Predictions of a model fitted to DFT for known or invented materials.

amorphous Si35Te48S17; ML-r2SCAN meta-GGA (remark: a learned potential made the glass); ε(0): 9
a-In–Zr–Te–Hf–O (15.4 at.% In, 9 at.% Zr, 6.8 at.% Te, 4.7 at.% Hf and 64.1 at.% O); ML-r2SCAN meta-GGA (remark: a learned potential made the glass); ε(0): 18
amorphous B54Zn32Si14 oxide; ML-r2SCAN meta-GGA (remark: a learned potential made the glass); ε(0): 6.2
a-Nb–B–Zr–O (25.2 at.% Nb, 3 at.% B, 1.5 at.% Zr and 70.4 at.% O); ML-r2SCAN meta-GGA (remark: a learned potential made the glass); ε(0): 22
amorphous Si48W43Sr9 oxide; ML-r2SCAN meta-GGA (remark: a learned potential made the glass); ε(0): 6.9
amorphous Ge48H25Al27 at 2.141 g/cm³; ML-r2SCAN meta-GGA (remark: a learned potential made the glass); ε(0): 16
a-Si–Ga–O–N (31.4 at.% Si, 4.7 at.% Ga, 51.7 at.% O and 12.1 at.% N); ML-r2SCAN meta-GGA (remark: a learned potential made the glass); ε(0): 5.2
amorphous Se59Mg37Ge4 oxide; ML-r2SCAN meta-GGA (remark: a learned potential made the glass); ε(0): 8
a-Ga–La–O (26.8 at.% Ga, 13.2 at.% La and 60 at.% O); ML-r2SCAN meta-GGA (remark: a learned potential made the glass); ε(0): 16
a-Pb–P–Nb–Ga–O (14.4 at.% Pb, 11.6 at.% P, 5.4 at.% Nb, 4.7 at.% Ga and 63.9 at.% O); ML-r2SCAN meta-GGA (remark: a learned potential made the glass); ε(0): 15
a-La–Si–B–O (17.3 at.% La, 16.2 at.% Si, 3.3 at.% B and 63.2 at.% O); ML-r2SCAN meta-GGA (remark: a learned potential made the glass); ε(0): 13
amorphous La69Na31 oxide; ML-r2SCAN meta-GGA (remark: a learned potential made the glass); ε(0): 21
a-Sn–Ca–Al–W–O (21.3 at.% Sn, 7.6 at.% Ca, 5.4 at.% Al, 1.8 at.% W and 63.8 at.% O); ML-r2SCAN meta-GGA (remark: a learned potential made the glass); ε(0): 14
a-La–Zr–Si–O (17.8 at.% La, 14.9 at.% Zr, 3.6 at.% Si and 63.7 at.% O); ML-r2SCAN meta-GGA (remark: a learned potential made the glass); ε(0): 23
a-Si–Zn–Zr–O (21 at.% Si, 10.3 at.% Zn, 5.5 at.% Zr and 63.2 at.% O); ML-r2SCAN meta-GGA (remark: a learned potential made the glass); ε(0): 8
amorphous Ge37As8Te44Se11; ML-r2SCAN meta-GGA (remark: a learned potential made the glass); ε(0): 23
a-In–Si–Zn–O (15.1 at.% In, 14.8 at.% Si, 8.9 at.% Zn and 61.2 at.% O); ML-r2SCAN meta-GGA (remark: a learned potential made the glass); ε(0): 10
amorphous Sb oxynitride with 71% N; ML-r2SCAN meta-GGA (remark: a learned potential made the glass); ε(0): 25
a-La–Nb–Si–O (26.2 at.% La, 8 at.% Nb, 2.2 at.% Si and 63.6 at.% O); ML-r2SCAN meta-GGA (remark: a learned potential made the glass); ε(0): 24
a-GeSiAsSe (atomic ratio Ge:Si:As:Se = 13:17:17:53); ML-r2SCAN meta-GGA (remark: a learned potential made the glass); ε(0): 9
a-Zn–Na–W–Ta–O (30.33 at.% Zn, 11.37 at.% Na, 4.74 at.% W, 0.95 at.% Ta and 52.61 at.% O); ML-r2SCAN meta-GGA (remark: a learned potential made the glass); ε(0): 13
a-GeAsTe (atomic ratio Ge:As:Te = 6:36:58); ML-r2SCAN meta-GGA (remark: a learned potential made the glass); ε(0): 24
a-Hf–Ta–Nb–O (23.6 at.% Hf, 6.7 at.% Ta, 1.6 at.% Nb and 68.1 at.% O); ML-r2SCAN meta-GGA (remark: a learned potential made the glass); ε(0): 19
a-NbN (atomic ratio Nb:N = 89:11, 2.297 g/cc); ML-r2SCAN meta-GGA (remark: a learned potential made the glass); ε(0): 17